R-3m Ba3Nb2O8(0001) on C2/c Li3TaO4(001) / ML-r²SCAN+rVV10 / interfacial dipole: -2.63 eV
BiSc2F3 (P2/m) / ML-r²SCAN+rVV10 / magnetization M: 0.000 μB/atom
Tl3PbBr5 (P212121) / ML-r²SCAN+rVV10 and r²SCAN / effective LO phonon energy ħω_LO: 16.1 meV
Ni₂NbO₃(PO₄) (Cm, #8) / ML-r²SCAN+U and HSE06 / maximum thin-film energy harvesting figure of merit: 9.40 GPa